- monoclinic LaBaC4 (space group C2/m): ML-r²SCAN plasma frequency 3.77 eV
- monoclinic Bi4Ti2Ag (space group C2/m): ML-r²SCAN plasma frequency 3.02 eV